{"compound": "BL SiAs2Te4", "method": "ML-r²SCAN+rVV10", "remark": "this method failed a lab check", "interfacial work of separation [J m-2]": 0.341}
{"compound": "BL ScPSe4", "method": "ML-r²SCAN+rVV10", "remark": "this method failed a lab check", "interfacial work of separation [J m-2]": 0.249}
{"compound": "BL CdInP2Se6", "method": "ML-r²SCAN+rVV10", "remark": "this method failed a lab check", "interfacial work of separation [J m-2]": 0.258}
{"compound": "bilayer AlSe", "method": "ML-r²SCAN+rVV10", "remark": "this method failed a lab check", "interfacial work of separation [J m-2]": 0.224}
{"compound": "bilayer Pd3Pb2Te2", "method": "ML-r²SCAN+rVV10", "remark": "this method failed a lab check", "interfacial work of separation [J m-2]": 0.572}
{"compound": "BL HfPd2Te3", "method": "ML-r²SCAN+rVV10", "remark": "this method failed a lab check", "interfacial work of separation [J m-2]": 0.387}
{"compound": "BL TlSbS4", "method": "ML-r²SCAN+rVV10", "remark": "this method failed a lab check", "interfacial work of separation [J m-2]": 0.292}
{"compound": "bilayer As2BiO5(OH)", "method": "ML-r²SCAN+rVV10", "remark": "this method failed a lab check", "interfacial work of separation [J m-2]": 0.323}
{"compound": "BL MoO2Cl2", "method": "ML-r²SCAN+rVV10", "remark": "this method failed a lab check", "interfacial work of separation [J m-2]": 0.199}
{"compound": "BL Ta3SeI7", "method": "ML-r²SCAN+rVV10", "remark": "this method failed a lab check", "interfacial work of separation [J m-2]": 0.264}
{"compound": "BL ZnC4H2O4(H2O)2", "method": "ML-r²SCAN+rVV10", "remark": "this method failed a lab check", "interfacial work of separation [J m-2]": 0.621}
{"compound": "BL HgCdAsBr", "method": "ML-r²SCAN+rVV10", "remark": "this method failed a lab check", "interfacial work of separation [J m-2]": 0.356}
{"compound": "BL LaHI2", "method": "ML-r²SCAN+rVV10", "remark": "this method failed a lab check", "interfacial work of separation [J m-2]": 0.206}
{"compound": "bilayer SnCl2", "method": "ML-r²SCAN+rVV10", "remark": "this method failed a lab check", "interfacial work of separation [J m-2]": 0.247}
{"compound": "bilayer FeAgP2S6", "method": "ML-r²SCAN+rVV10", "remark": "this method failed a lab check", "interfacial work of separation [J m-2]": 0.259}
{"compound": "BL Zn2Se3O10", "method": "ML-r²SCAN+rVV10", "remark": "this method failed a lab check", "interfacial work of separation [J m-2]": 0.437}
{"compound": "BL NbTe2", "method": "ML-r²SCAN+rVV10", "remark": "this method failed a lab check", "interfacial work of separation [J m-2]": 0.452}
{"compound": "bilayer HfOs2", "method": "ML-r²SCAN+rVV10", "remark": "this method failed a lab check", "interfacial work of separation [J m-2]": 0.403}
{"compound": "BL KF(H2O)2", "method": "ML-r²SCAN+rVV10", "remark": "this method failed a lab check", "interfacial work of separation [J m-2]": 0.563}
{"compound": "BL Ta2Pd3Se5", "method": "ML-r²SCAN+rVV10", "remark": "this method failed a lab check", "interfacial work of separation [J m-2]": 0.363}
{"compound": "BL Sn2Ga2Se5", "method": "ML-r²SCAN+rVV10", "remark": "this method failed a lab check", "interfacial work of separation [J m-2]": 0.308}
{"compound": "BL BaAsI3", "method": "ML-r²SCAN+rVV10", "remark": "this method failed a lab check", "interfacial work of separation [J m-2]": 0.219}
{"compound": "bilayer CoCl2", "method": "ML-r²SCAN+rVV10", "remark": "this method failed a lab check", "interfacial work of separation [J m-2]": 0.207}
{"compound": "BL MnI2", "method": "ML-r²SCAN+rVV10", "remark": "this method failed a lab check", "interfacial work of separation [J m-2]": 0.198}